Machine-learning estimates, not calculations

compound	symmetry	system	functional	remark	result
rhombohedral LaAlO3	R-3c	Cd_Al–Sr_La complex	ML-HSE06	shallow levels aren't counted	E(2-/-) - E_VBM 0.86 eV
wurtzite GaN	P63mc	Sr on Ga's site next to Y on Ga's site	ML-HSE06	shallow levels aren't counted	E(-/0) - E_VBM 0.71 eV
monoclinic ZrO2	P2_1/c	La_Zr–Be_i complex	ML-predicted HSE06	shallow levels aren't counted	E(-/+) - E_VBM 4.43 eV
InGaZnO4	P2/m	Mn on Zn's site next to W on Ga's site, an ordered alloy	estimated HSE06	shallow levels aren't counted	E(+/2+) - E_VBM 2.65 eV